Surrogate-model predictions

film of hexagonal WN (10-10) on tetragonal RuO<sub>2</sub> (101) by ML-r2SCAN+rVV10 → work of separation 2.08 J/m²